Throughout this document, values are a machine-learned model's estimates of what the named functional would produce, not calculations or measurements. Some random noise has been added.

The value we adopt for the surrogate HSE06 binding energy for neutral pair from neutral constituents (isolated defects minus complex) of Cr_Be–Zn_i in wurtzite BeO is 0.2 eV.
Result for an Au–Se defect pair (Au_{i}–Se_{O}) in rutile TiO2 (P4_2/mnm, tetragonal), surrogate HSE06 level, complex binding energy (neutral defects, isolated defects minus complex): 0.5 eV.
With the surrogate r²SCAN functional, the work of adhesion (energy per area to part the interface into relaxed surfaces, leaving the impurity where the energy is lower) for copper(001) on silica(101) (α-cristobalite type) with a sheet density of 2.4e14 H atoms per cm² between them (remark: not checked against measurements) works out to about 0.0 J m-2.
Using surrogate r²SCAN, we find that the segregation energy for one Ni atom in an interstitial position at the junction of Hf3Si2 and silicon(111) (remark: an idealized interface) is -1.58 eV.
Surrogate r²SCAN predicts the segregation energy (best interface site versus semiconductor bulk, negative values favour pile-up) for one Ni atom in an interstitial position at the silicon(100) face beneath a layer of antimony (remark: an idealized interface) to be -0.3 eV.
Modelling C on Ga's site next to P on O's site in β-Ga2O3 (C2/m) with surrogate HSE06, one finds that the association energy for neutral defects (energy released on pairing) is 2.1 eV.
[surrogate HSE06] The binding energy for neutral defects (isolated defects minus complex) for a complex of the Fe interstitial and the vanadium interstitial in sinoite (Si2N2O) is 2.6 eV.
In surrogate r²SCAN, the interfacial work of separation (both surfaces relaxed, impurity retained by the one that binds it more strongly) associated with alumina(100) (β-gallia type) covered first with 1.0e15 atoms/cm² of C and then with nickel(111) (remark: not checked against measurements) is about 0.0 J m-2.
The surrogate HSE06 value of the binding energy (positive if they attract) (between neutral defects) for the Ta_i-As_Ge associate in diamond-cubic germanium is 0.6 eV.
We consider an interface between nickel disilicide and silicon(110) containing the Cl_i defect (remark: an idealized interface), for which the surrogate r²SCAN interface segregation energy (referenced to the dopant inside the semiconductor, negative if the best interface site attracts it) is about -2.05 eV.
Estimated impurity-modified work of separation for the iron(110)/CuAl2-type dinickel boride (101) interface with 9.4e14 Si atoms per square centimetre (remark: this method has passed no lab check, and failed one on pairs that react) (surrogate r2SCAN+rVV10): about 3.8 J m-2.
Next is Ru-terminated caesium chloride-type ruthenium monosilicide (111) covered first with 1.4e15 atoms/cm² of Mg and then with silver(111) (remark: not checked against measurements), where surrogate r²SCAN puts the work of separation (relaxed separated slabs minus the joined interface, per unit area, with the impurity on its preferred side) at about 1.87 J m-2.
As for a C vacancy adjacent to a Sb-on-Si substitution (V_C–Sb_Si) in 3C-SiC (F-43m, #216), the pairing energy (neutral pair from neutral constituents, energy cost of separating the pair) with surrogate HSE06 comes out at 2.4 eV.
Based on surrogate HSE06, the pairing energy (neutral pair from neutral constituents, positive means attraction) for the vacancy-N pair (v_Hf–Nᵢ) in monoclinic HZO (HfZrO₄) (Pc, no. 7, alloy with ordered site occupancy) is estimated at 5.1 eV.
With surrogate HSE06, the pairing energy for neutral defects (energy cost of separating the pair) for the (Naᵢ + Al_Zn) complex in zinc-blende ZnS (F4̄3m, cubic) is 0.5 eV.
For a system consisting of a La-for-Hf substitution adjacent to a Zr-for-Hf substitution (LaHf–ZrHf) in ferroelectric orthorhombic hafnium oxide, the surrogate HSE06 complex binding energy (> 0 is attractive) for neutral defects is 0.82 eV.
The surrogate HSE06 value of the Eb for neutral pair from neutral constituents (positive if bound) for Sn on Mo's site next to interstitial Cl in 2H-MoS2 (P63/mmc) is 0.8 eV.
